# Machine-learning estimates for possibly hypothetical materials

crystal	space group	system	theory	surface energy [J m⁻²]
AgScO2	Cm	(10-2) surface	ML-r²SCAN	0.94